Surrogate-model predictions

{"formula": "Ce(111) on Pd2Si(0001) (Fe2P structure)", "xc": "ML-r2SCAN+rVV10", "remark": "this method has passed no lab check, and failed one on pairs that react", "work of separation [J/m²]": 3.1}